crystal, symmetry, method, lowest plasma frequency [eV]
Sm6SbAs2P3, C2/m, ML-r2SCAN meta-GGA, 1.57